Machine-learning estimates for known or invented materials.

TaAgCs2Te4 (111) [Fddd] by ML-r2SCAN => IP 4.13 eV
In2Zn5S8 (10-1) [P2] by ML-r2SCAN+rVV10 => IP 6.35 eV
Ga7ScO12 (001) [Pm] by ML-r2SCAN => IP 7.34 eV
CuO [Immm], (031) surface by ML-r2SCAN+U+rVV10 => IP 5.68 eV
C8H5NO3 (11-3) [P21/c] by ML-r2SCAN+rVV10 => IP 5.99 eV
Ca2GeSnN4 (01-18) [R-3m] by ML-r2SCAN+rVV10 => IP 3.79 eV
SrSc2O4 [Cmce], (100) surface by ML-r2SCAN => IP 5.15 eV
GaMg2SbTe2 (11-20) [P63mc] by ML-r2SCAN+rVV10 => IP 5.29 eV
InGeAsS [P3m1], (0001) surface by ML-r2SCAN => IP 5.72 eV
UPaCs2Se6 (-111) [P-1] by ML-r2SCAN => IP 4.77 eV
NdTm3S6 [P21/m], (10-2) surface by ML-r2SCAN+rVV10 (remark: 4f levels left out) => IP 6.25 eV
K2CsB6O10Br (010) [Cm] by ML-r2SCAN => IP 5.94 eV
NdLi3P2 (10-12) [P-3m1] by ML-r2SCAN (remark: 4f levels left out) => IP 3.89 eV
InBa2Sb2F (100) [P42/mcm] by ML-r2SCAN+rVV10 => IP 3.76 eV
SnGe2O5 (010) [P21/c] by ML-r2SCAN => IP 6.03 eV
Cs7Ag7O12(O2)2 [C2/m], (110) surface by ML-r2SCAN+U => IP 4.18 eV
FeKNa2F6 (100) [Fm-3m] by ML-r2SCAN+U => IP 6.62 eV
GaAuSe2 (010) [Ibam] by ML-r2SCAN => IP 5.62 eV
ZnGaAl2SnN5 [P21], (101) surface by ML-r2SCAN => IP 5.54 eV
TaSn2Sr4AsO13 (10-2) [P21] by ML-r2SCAN => IP 5.18 eV
Li2Fe3SbO8 [P63mc], (10-10) surface by ML-r2SCAN+U => IP 5.75 eV
indium(II) sulfide (InS) [P63/mmc], (0001) slab by ML-r2SCAN+rVV10 => IP 6.33 eV
ordered SrTe0.2Se0.8 (10-17) [R-3m] by ML-r2SCAN => IP 4.43 eV
TiSn2O6 (131) [Fddd] by ML-r2SCAN => IP 7.57 eV